# ML estimates for possibly hypothetical materials (not calculations)

When the (211) surface of Fe3Ru (Pm-3n) is calculated with ML-r2SCAN, the surface energy per unit area is 2.50 J/m2. We ran ML-r2SCAN+D3 on a-S0.53Se0.36Ga0.11 (remark: a learned potential made the glass) and found that its energy of formation per atom is -0.09 eV per atom.